| crystal | space group | system | theory | remark | (0/1−) charge transition level above the VBM [eV] |
|---|---|---|---|---|---|
| Bi2Si3O9 | #176 | Ni(Bi) | ML-r2SCAN with HSE06 band edges | further charges may be stable | 1.37 |